Learned estimates of DFT results for real and hypothetical materials (not simulated directly)

Calculations on hexagonal Zr(0001)/tetragonal AgAuF4(110) with ML-r2SCAN+rVV10 with HSE06 band edges (remark: this method failed a lab check) yield an n-type Schottky barrier height of 0.86 eV. With ML-r2SCAN+rVV10 with HSE06 band edges, we obtain for I4/mmm Hf3Te2(001) on R-3 ZnSnF6(01-12) (remark: this method failed a lab check) an n-type Schottky barrier height of 0.07 eV. Calculations on Pm-3m YZn(100) on Fm-3m NaCl(100) with ML-r2SCAN+rVV10 with HSE06 band edges (remark: this method failed a lab check) yield an n-type Schottky barrier height of 1.17 eV. Calculations on tetragonal NbIr(101)/orthorhombic PbZrO3(011), coincidence cell 2 with ML-r2SCAN+rVV10 with HSE06 band edges (remark: this method failed a lab check) yield an n-type Schottky barrier height of 1.01 eV. With ML-r2SCAN+rVV10 with HSE06 band edges, we obtain for Fm-3m Th(110) on P63mc InN(10-10) (remark: this method failed a lab check) an n-type Schottky barrier height of -0.87 eV. With ML-r2SCAN+rVV10 with HSE06 band edges, we obtain for tetragonal CoSn2(101)/monoclinic ZnWO4(010) (remark: this method failed a lab check) an n-type Schottky barrier height of 0.60 eV. With ML-r2SCAN+rVV10 with HSE06 band edges, we obtain for cubic TiN(100)/cubic ZnTe(100) (remark: this method failed a lab check) an n-type Schottky barrier height of 0.89 eV. With ML-r2SCAN+rVV10 with HSE06 band edges, we obtain for cubic Fe(110)/monoclinic MgMoO4(010) (remark: this method failed a lab check) an n-type Schottky barrier height of 1.02 eV.